# A fitted model's guesses for materials that may not exist (not first-principles results)

| Crystal | Method | Remark | Result |
|---|---|---|---|
| CuCrO₂ (11̄02) [R3̄m]/SnO₂ (110) [P4₂/mnm] stack | ML-r2SCAN+rVV10 with HSE06 band edges | - | valence band offset of CuCrO₂ with respect to SnO₂ 2.13 eV |
| Ba₄As₂O (001) [I4/mmm]/NdGaO₃ (110) [Pnma] stack | ML-r2SCAN+rVV10 with HSE06 band edges | 4f levels left out | valence band offset of Ba₄As₂O with respect to NdGaO₃ 3.62 eV |
| Tm₂O₃ (110) [Ia3̄]/Sr₃GeO (100) [Pnma] stack | ML-r2SCAN+rVV10 with HSE06 band edges | 4f levels left out | valence band offset of Tm₂O₃ with respect to Sr₃GeO -4.51 eV |
| Ca₂Ga₂O₅ (110) [Ima2]/Ba₃SiO₅ (001) [I4/mcm] stack | ML-r2SCAN+rVV10 with HSE06 band edges | - | valence band offset of Ca₂Ga₂O₅ with respect to Ba₃SiO₅ -1.10 eV |
| CuGaSe₂ (110) [I4̄2d]/SrMg₂As₂ (101̄1) [P3̄m1] stack | ML-r2SCAN+rVV10 with HSE06 band edges | - | valence band offset of CuGaSe₂ with respect to SrMg₂As₂ -0.30 eV |
| RbSmO₂ (0001) [R3̄m]/ZnO (0001)A [P6₃mc] stack | ML-r2SCAN+rVV10 with HSE06 band edges | 4f levels left out | valence band offset of RbSmO₂ with respect to ZnO 1.72 eV |
| Ag₂BaGeS₄ (001) [I4̄2m]/InPO₄ (011) [Cmcm] stack | ML-r2SCAN+rVV10 with HSE06 band edges | - | valence band offset of Ag₂BaGeS₄ with respect to InPO₄ 2.83 eV |
| ZnWO₄ (110) [P2/c]/MoSe₂ (0001) [P6₃/mmc] stack | ML-r2SCAN+rVV10 with HSE06 band edges | - | valence band offset of ZnWO₄ with respect to MoSe₂ -3.35 eV |
| BiF₃ (101) [Pnma]/RbTmS₂ (0001) [R3̄m] stack | ML-r2SCAN+rVV10 with HSE06 band edges | 4f levels left out | valence band offset of BiF₃ with respect to RbTmS₂ -3.81 eV |
| Ba₅Sb₄ (100) [Cmce]/LaBO₃ (101) [Pnma] stack | ML-r2SCAN+rVV10 with HSE06 band edges | - | valence band offset of Ba₅Sb₄ with respect to LaBO₃ 3.80 eV |
| Y₂SiO₅ (201̄) [C2/c]/Bi₂MoO₆ (100) [Pca2₁] stack | ML-r2SCAN+rVV10 with HSE06 band edges | - | valence band offset of Y₂SiO₅ with respect to Bi₂MoO₆ -0.36 eV |
| Fm-3m KCl(100) on Ibam SiS2(110) | ML-r2SCAN+rVV10 with HSE06 band edges | - | valence band offset of KCl with respect to SiS₂ -0.34 eV |
| P (010) [Cmce]/ZrCoBi (110) [F4̄3m] stack | ML-r2SCAN+rVV10 with HSE06 band edges | - | valence band offset of P with respect to ZrCoBi 0.73 eV |
| GaSb (100) [F4̄3m]/Cu₂O (110) [Pn3̄m] stack | ML-r2SCAN+rVV10 with HSE06 band edges | - | valence band offset of GaSb with respect to Cu₂O 1.20 eV |
| CuBSe₂ (101) [I4̄2d]/K₂S (111) [Fm3̄m] stack | ML-r2SCAN+rVV10 with HSE06 band edges | - | valence band offset of CuBSe₂ with respect to K₂S 0.81 eV |
| HfO₂ (101) [P4₂/nmc]/La₂SiO₅ (010) [P2₁/c] stack | ML-r2SCAN+rVV10 with HSE06 band edges | - | valence band offset of HfO₂ with respect to La₂SiO₅ -0.31 eV |